Neural-network predictions (not calculations)

ML-DFT (r2SCAN) gives monoclinic NiPO2N [Cc, monoclinic] (temperature: 300) a mean κ_lat at 300 K with no phonon–isotope scattering (r2SCAN phonon BTE) of 7.7 W/(m K). ML-r2SCAN+rVV10 predicts that a Pm-3m LaPd3(111)/C2/m B4GeO8(20-1) stack, coincidence cell 2 (remark: this method failed a lab check) has a work of separation (WoS) of 0.89 J m⁻². ML-r2SCAN+U gives trigonal In4Fe2O9 [P-3c1, trigonal] an estimated electronic band gap of 2.43 eV. ML-HSE06 on a learned potential's paths predicts that Na_i migration in orthorhombic OsCa3Na2O10 [Pcca, orthorhombic] (ion charge: 2, path: the easiest) has a barrier height for migration of 0.22 eV.